Machine-learned estimates follow: all values approximate what the named method would give, and none is a calculation or measurement. Some random noise has been added.

The ML-estimated HSE06 number for the neutral-state binding energy of the first-neighbour pair formed by a substitutional Ni atom and Cr substituting for Si in Si (Fd-3m) is 0.6 eV.
The ML-estimated r2SCAN number for the relaxed work of separation (cost per unit area of detaching the film, with the impurity on the more favourable face) of an overlayer of Sn(100) on V-ended V2AlC(0001) (211 MAX structure) with a sheet density of 7.0e14 N atoms per cm² at the buried interface (remark: not checked against measurements) is 1.1 J/m².
With ML-estimated r2SCAN, the minimum segregation energy (interface minus semiconductor interior, at the most favourable site) for ScSi on Ge(001) with an interstitial Co atom at the interface (remark: an idealized interface) is about -2.6 eV.
Here the binding energy (neutral pair relative to its separate neutral parts, positive if bound) for an empty Te lattice site in CdTe (F-43m) after capturing one Hf atom in an interstitial position is given by ML-estimated HSE06 as 1.65 eV.
ML-estimated r2SCAN | the Ni2Ga3/Si(110) heterointerface hosting a single O interstitial (remark: an idealized interface) | interface segregation energy (referenced to the dopant inside the semiconductor, negative if the best interface site attracts it) | -0.9 eV
What does ML-estimated HSE06 give for the binding energy of the added interstitial of silicon containing the Cl interstitial attached to the dopant-decorated vacancy MgV (remark: all defects neutral)? about 3.5 eV.
Note that the ML-estimated r2SCAN+rVV10 relaxed separation work for the interface between Mo(110) and TiO2-ended cubic perovskite-type SrTiO3(001) containing 11.5 Mn atoms per square nanometre (remark: this method failed a lab check: a work of adhesion's change between two substrates) is about 3.0 J/m2.
The ML-estimated HSE06 result for the pair binding strength (energy by which the neutral pair lies below its separate neutral constituents) of Sn substituting for In and one Fe atom in place of a host In atom on neighbouring sites in bixbyite In2O3 is -0.2 eV.
The ML-estimated HSE06 value of the pair binding strength (energy by which the neutral pair lies below its separate neutral constituents) for a single N interstitial paired with vanadium on the Si sublattice at nearest-neighbour distance in SiGe (F-43m) is 2.4 eV.
In the case of Ag(111) on rhombohedral MoB2-type MoB2(01-12) with H at a dose of 5.8e14 cm^-2 trapped beneath the film (remark: not checked against measurements), the relaxed work of adhesion from ML-estimated r2SCAN is about 0.94 J/m2.
The short answer is that the ML-estimated HSE06 neutral binding energy (referenced to the two isolated neutral defects, positive if pairing is favoured) for the nearest-neighbour configuration of Cu at a site normally held by Ti and the Cr_Ti substitutional defect in SrTiO3 is 1.0 eV.
ML-estimated r2SCAN | Mg substituting for Ge at the interface of Ge(001) with an overlayer of YSi (remark: an idealized interface) | interfacial dopant segregation energy | -1.7 eV
The total complex binding energy (summed formation energies of the neutral constituents minus that of the neutral cluster) that ML-estimated HSE06 assigns to the Ge2AlV cluster in Si is about 2.83 eV.
Evaluating the pairwise binding energy for Na on a host lattice site adjacent to an extra Al atom between lattice sites in Ge (Fd-3m) (remark: all defects neutral) with ML-estimated HSE06 gives about 4.0 eV.
System: one Ga atom in place of a host Ge atom paired with the Ag interstitial at nearest-neighbour distance in SiGe; functional: ML-estimated HSE06; pair binding strength (energy by which the neutral pair lies below its separate neutral constituents): 1.1 eV.
